Properties predicted by machine learning (not first-principles results)

According to ML-r²SCAN+rVV10 with HSE06 band edges, cubic C(110)/tetragonal PbClF(001) has a valence offset (film less substrate) of 0.86 eV.
According to an ML model of a dielectric-dependent hybrid + SOC, the Ba0.5Pb0.5ZrO3/Ca0.5Pb0.5Hf0.5Ge0.5O3 heterojunction, strained to KSbO3 (001) (remark: this method failed a lab check) has a hole barrier from the first layer into the second of -0.26 eV.